Surrogate-model predictions for known or invented materials (not simulated directly)

When the (1 1 2) surface plane of Te₄Ni₅ (P4/mmm) is calculated with ML-r2SCAN, the electron work function is 4.6 eV.
We ran ML-r2SCAN on amorphous SiO2/HfO2 with an oxide layer of 50% Sr and 50% Lu (remark: a learned potential made the glass; this method failed a lab check; the HfO2 is largely crystalline) and found that its threshold voltage shift ΔVth is -0.74 V.
When TiPbCl6 (R3) is calculated with ML-HSE06, the predicted energy band gap is 3.0 eV.
We ran ML-r2SCAN on the Ag₃Sn/ZnO (0001̄) metal-semiconductor junction and found that its γ_int is 0.9 J/m2.
When Pb₂CdZn₃W₂O₁₂ (I4₁/acd) is calculated with ML-r²SCAN+U, the E_form is -1.8 eV/atom.
We ran ML-PBEsol on the (10-1) surface of Fe2TaS3 (P21/m) and found that its surface formation energy is 0.2 J/m2.
We ran ML-r2SCAN on amorphous Fe–Co–Y alloy (53 at.% Fe, 29 at.% Co and 18 at.% Y) (remark: a learned potential made the glass) and found that its density ρ is 6.9 g/cm3.
When the AuCu₃/SiGe (001) metal-semiconductor junction is calculated with ML-r²SCAN with HSE06 band edges (remark: this method failed a lab check), the φBn is 0.7 eV.
We ran ML-r²SCAN+rVV10 on Mg (0001) [P6₃/mmc] grown on Ba₂ZnO₃ (001) [C2/c] (remark: this method failed a lab check) and found that its separation work is 0.8 J/m2.
We ran ML-r2SCAN on the (1 0 1) surface plane of ReIrSi₂ (P2₁) and found that its electron work function is 5.1 eV.
When the (0 0 1) surface plane of rubidium tetrabromopalladate (Cmce) is calculated with ML-r²SCAN+rVV10, the surface formation energy is 0.2 J/m2.
We ran ML-r2SCAN on K dissolved in Ru at 800 K and found that its ΔG_seg (bulk → GB) is -1.7 eV.